Machine-learning estimates (not simulated directly)

Ba$_2$H$_3$Cl in P$\bar{3}$m1 was studied in ML-r2SCAN + spin-orbit coupling, where its coefficient α of the SOC-induced valence-band spin splitting equals 0.0000 eV Å.
C12H11Hf3OS in P-1 was studied in ML-r2SCAN + spin-orbit coupling, where its coefficient α of the SOC-induced valence-band spin splitting equals 0.0000 eV Å.
Within ML-r2SCAN + spin-orbit coupling, RbNaZrS$_3$ (rubidium sodium zirconium sulfide) in C2/c is found to have a coefficient α of the SOC-induced valence-band spin splitting of 0.0000 eV Å.
Within ML-r2SCAN + spin-orbit coupling, La$_5$Tl$_3$In$_2$Se$_{18}$ (lanthanum thallium indium selenide) in P$\bar{1}$ is found to have a coefficient α of the SOC-induced valence-band spin splitting of 0.0000 eV Å.
Within ML-r2SCAN + spin-orbit coupling, Ag$_4$Mg$_3$Sn$_2$Te$_9$ (silver magnesium tin telluride) in P$\bar{1}$ is found to have a coefficient α of the SOC-induced valence-band spin splitting of 0.0751 eV Å.
pyrochlore aluminum trifluoride was studied in ML-r2SCAN + spin-orbit coupling, where its coefficient α of the SOC-induced valence-band spin splitting equals 0.0000 eV Å.
NaKAgP (sodium potassium silver phosphide) in P2$_1$/m was studied in ML-r2SCAN + spin-orbit coupling, where its coefficient α of the SOC-induced valence-band spin splitting equals 0.0000 eV Å.
Within ML-r2SCAN + spin-orbit coupling, triclinic MnC2O4 in No. 2 is found to have a coefficient α of the SOC-induced valence-band spin splitting of 0.0000 eV Å.
Within ML-r2SCAN + spin-orbit coupling, La2Nb2O7F2 in C2/m is found to have a coefficient α of the SOC-induced valence-band spin splitting of 0.0000 eV Å.
Within ML-r2SCAN + spin-orbit coupling, Sc$_3$CuS$_6$ (scandium copper sulfide) in R$\bar{3}$ is found to have a coefficient α of the SOC-induced valence-band spin splitting of 0.0000 eV Å.
BiMgSe2Br in C2/m was studied in ML-r2SCAN + spin-orbit coupling, where its coefficient α of the SOC-induced valence-band spin splitting equals 0.0000 eV Å.
AgNbO$_2$F$_2$ in Cmmm was studied in ML-r2SCAN + spin-orbit coupling, where its coefficient α of the SOC-induced valence-band spin splitting equals 0.0000 eV Å.
Within ML-r2SCAN + spin-orbit coupling, Ba$_3$Sc$_2$Ti$_3$O$_{12}$ (barium scandium titanium oxide) in Ia$\bar{3}$d is found to have a coefficient α of the SOC-induced valence-band spin splitting of 0.0000 eV Å.
Within ML-r2SCAN + spin-orbit coupling, La$_2$CoGaO$_6$ (lanthanum cobalt gallium oxide) in Pmma is found to have a coefficient α of the SOC-induced valence-band spin splitting of 0.0000 eV Å.
RbInGeO$_3$ in P2$_1$/m was studied in ML-r2SCAN + spin-orbit coupling, where its coefficient α of the SOC-induced valence-band spin splitting equals 0.0000 eV Å.
RbPr(SO$_4$)$_2$ in P2$_1$/m was studied in ML-r2SCAN + spin-orbit coupling, where its coefficient α of the SOC-induced valence-band spin splitting equals 0.0000 eV Å.